Machine-learning estimates, not calculations

estimated HSE06 gives the Al_B-Ca_B pair in BN (space group F-43m) (remark: shallow levels aren't counted) a transition level above valence band (+1/0) of 0.67 eV. ML-HSE06 gives the Sc_Hf-V_Hf pair in HfZrO4 (space group Pc) (an ordered alloy) an energy gain upon Sc_Hf(-1) + v_Hf(-4) → Sc_Hf–v_Hf(-5) of -0.49 eV. estimated HSE06 predicts that La on Ti's site next to Nb on Ti's site in rutile TiO2 (remark: shallow levels aren't counted) has a thermodynamic charge transition level (+1/0) from the valence band of 0.45 eV. surrogate DFT-HSE06 predicts that a S atom occupying a Si lattice site next to a vanadium atom occupying a Si lattice site in 4H-SiC (space group P63mc, no. 186) has a binding energy of the complex (energy released on pairing) for S_Si^{2+} + vanadium_Si^{0} -> (S_Si–vanadium_Si)^{2+} of 0.25 eV. ML-predicted HSE06 predicts that Mg on In's site next to Mn on In's site in bixbyite In2O3 (remark: shallow levels aren't counted) has a +1/0 level relative to the VBM of 0.95 eV. ML-predicted r2SCAN predicts that interstitial C atoms, q = -2 in SnO2 (space group P42/mnm) (rutile) has an energy barrier for diffusion (excluding formation) of 1.56 eV. ML-predicted HSE06 gives the C_Y-P_O complex in cubic Y2O3 a binding energy (positive if they attract) (Fermi level at the conduction band's bottom) of 0.89 eV. estimated HSE06 predicts that substitutional sodium on the gallium sublattice beside an iron atom occupying a gallium site in wurtzite GaN (remark: shallow levels aren't counted) has a position of the +1/0 level above the VBM of 0.18 eV. estimated HSE06 gives the Co_Ge-F_i complex in SiGe, ordered as zinc blende (the real alloy is random) a stabilization energy of the pair in Co_Ge(+1) + F_i(-1) → Co_Ge–F_i(0) of 0.89 eV. ML-r2SCAN predicts that interstitial Br in charge state +1 in CaF2 (fluorite-type) has a rate-limiting migration barrier of 1.12 eV. estimated HSE06 predicts that one O atom in place of a host C atom as a nearest neighbour of one N atom in place of a host C atom in cubic diamond (C) has a binding energy (positive if they attract) (Fermi level at the conduction band's bottom) of 3.59 eV. ML-HSE06 gives a complex of interstitial H and the Fe-on-Be substitution at nearest-neighbour separation in wurtzite BeO (space group P63mc) a binding energy with the Fermi level at the valence band's top of -1.42 eV.